compound & symmetry & method & m*h,∥c [m_0] \\
\hline
BaMg2Be2ZnS6 & C2/m & ML-r²SCAN+rVV10 & 1.1 \\
TlGaUCl6 & P-31c & ML-r²SCAN+U & 4 \\
BeTiN2 & Pnma & ML-DFT (r2SCAN) & 0.9 \\
Na4SiSe4 & P-421c & ML-r²SCAN+rVV10 & 2.0 \\
TlAuGa2O4 & P-6m2 & ML-DFT (r2SCAN) & 3 \\
YNbNi2Sn2 & Pmn21 & ML-DFT (r2SCAN) & 1.2 \\
KMgGaH6 & R3m & ML-DFT (r2SCAN) & 1.5 \\
ZnHPO4 & R-3 & ML-DFT (r2SCAN) & 8 \\
Zn6Cd2PtO10 & P4mm & ML-DFT (r2SCAN) & 11 \\
Mg2PbO4 & Pbam & ML-DFT (r2SCAN) & 2.4 \\
(FeO)(ClOF4) & P-3m1 & ML-r²SCAN+rVV10 & 16 \\
K4Ge3Pd3Se8 & Fddd & ML-r²SCAN+rVV10 & 2.3 \\
Gd2GeB8O17 & R3 & ML-DFT (r2SCAN) & 8 \\
Zr2O(AsO4)2 & Cmce & ML-DFT (r2SCAN) & 8 \\
Na4MoH12IrPt2 & P-3m1 & ML-DFT (r2SCAN) & 2.3 \\
SmSbO4 & I41/a & ML-DFT (r2SCAN) & 7 \\
C8H12Br2N6O4 & C2/c & ML-r²SCAN+rVV10 & 2.4 \\
P4S10 & P-1 & ML-DFT (r2SCAN) & 2.6 \\
Na2AuPSe4 & I-4 & ML-r²SCAN+rVV10 & 1.0 \\
InYP2 & R-3m & ML-r²SCAN+rVV10 & 0.27 \\
SrInAlS4 & Cmcm & ML-r²SCAN+rVV10 & 1.3 \\
LaTi3In3Ru3O18 & P-1 & ML-DFT (r2SCAN) & 5 \\
K2TiH6 & P-62m & ML-DFT (r2SCAN) & 2.5 \\
Sc12Bi8Se15S5Cl20 & P-1 & ML-DFT (r2SCAN) & 2.4 \\
SbBaO4 & I41md & ML-DFT (r2SCAN) & 6 \\
KBaF3 & Cmcm & ML-r²SCAN+rVV10 & 6 \\
Mg2Al4SiSnN8 & P-1 & ML-r²SCAN+rVV10 & 2.2 \\
Sr4TeSe2S & Imma & ML-r²SCAN+rVV10 & 1.0 \\
TlKAl2Br8 & R-3 & ML-r²SCAN+rVV10 & 7 \\
Rb2Hg3Br8 & C2/m & ML-r²SCAN+rVV10 & 5 \\
LaHO & P41212 & ML-DFT (r2SCAN) & 1.5 \\
C2H8IOS & P21/c & ML-r²SCAN+rVV10 & 2.9 \\